TiRu/a-SiO2 interface by ML-r2SCAN (remark: a learned potential made the glass) -> unrelaxed work of separation 2.3 J/m²
Au2 Cu5 in C2/c by ML-r2SCAN -> plasma frequency 7.1 eV
Ca2CsRuAc6 in C2 by ML-r2SCAN -> energy of formation 0.0 eV per atom
Pt2 S4 Th1 in I41/a, neutral Th vacancy (V_{Th}), Th-rich growth conditions by ML-r²SCAN+rVV10 -> defect formation energy 9.2 eV
La2 Pd3 Zn1 in Cmm2 by ML-r2SCAN -> plasma frequency 3.1 eV
BeCo on top of 6H-SiC (0001) by ML-r2SCAN -> interface energy 1.1 J/m²
Ba5SrAg4 in C2/m by ML-r2SCAN -> estimated band gap 0.0 eV
amorphous Ge26Si19S55 by ML-r²SCAN+rVV10 (remark: a learned potential made the glass) -> Young's modulus 22 GPa